Surrogate-model predictions for known or invented materials (not simulated directly):

With ML-DFT-r2SCAN, we obtain for La4Nd8B6N15 (P3m1) (remark: 4f levels left out) a predicted band-gap energy of 0.0 eV. Calculations on 1T-CoSe2 with ML-r2SCAN+rVV10 yield a predicted band-gap energy of 0.0 eV. With ML-r2SCAN+rVV10, we obtain for C10H6O4 (Fdd2) a predicted band-gap energy of 2.6 eV. With ML-DFT-r2SCAN, we obtain for Li18Hf4MgIn3Te6 (I4/m) a predicted band-gap energy of 0.0 eV.